Estimates, from a fitted model

Columns: ML-estimated band gap energy [eV]; ML-estimated Debye θ [K]; ML-estimated thermal conductivity [W/(m K)]; ML-estimated volume per atom [Å^3]; ML-estimated α_L [10⁻⁶/K]
In0.93CuBi0.07S2 is 1.48, 262, 3.37, 21.3, 8
Co2 Cs1 O10 P3 is 4.00, 397, 2.47, 13.80, 12
La₂Zr₁.₂₇Ce₀.₇₃O₇ is 3.33, 438, 2.62, 14.72, 9
Cd₀.₂Ga₀.₈₁Sb₀.₈Te₀.₁₉ is 0.78, 236, 4.78, 29.2, 7.0
Pb₀.₄Ca₀.₃Ba₀.₃Mo₀.₉₆Pt₀.₀₄O₄ is 3.00, 297, 1.56, 14.67, 13
K0.85Na0.15Cl is 8.18, 239, 2.73, 29.7, 39
Ba₀.₆Sr₀.₄HfN₂ is 2.13, 316, 3.25, 16.70, 9
Sn3Sb0.4N3.6 is 1.51, 409, 12.2, 14.50, 7.5